Estimates, from a fitted model

ML-estimated bandgap [electron-volts]
V₄Pb₀.₂Zn₀.₈O₁₁, 1.9
Mo₀.₂₆W₀.₇₄Se₀.₄S₁.₆, 2.0
Tl₄PbSe₂.₉₁S₀.₀₉, 0.40
Sr₂Ca₂N₂O (I4/mmm, no. 139), 2.0
CaZnO₂, 4.4
Sr2Co0.6Fe0.4Te0.89O6, 2.7
Li₃TaMo₄O₁₆, 3.5
Cu₀.₈₅Ag₀.₁₅AlS₂ (I4̄2d, no. 122), 3.4
YTl3P2S8, 2.5
Ce0.92In3La0.08S6, 1.1
CaSnTe₀.₃O₂.₇, 2.6
Li₂ZrTeS₆, 1.9
Rb₄Ge(AsTe₃)₄, 0.8
Rb₂Be₂Si₁.₂Ge₀.₈O₇, 6.2
Ti₀.₈Sn₀.₂Fe₂O₅, 2.1
Ba₂ZnGa₂O₆, 4.2
KYSiS₄, 3.6
thallium(I) arsenate (Tl₃AsO₄) (P6₃, no. 173), 3.0
Rb₆BaFe₂Cl₁₂, 3.1
KAsPt₃O₈, 1.9
K₂MnGe₃Se₈, 2.0
Zn₀.₂Mn₀.₈O, 3.3
Fe(TaO₃)₃, 2.5
CuHg(OCN)₄, 2.9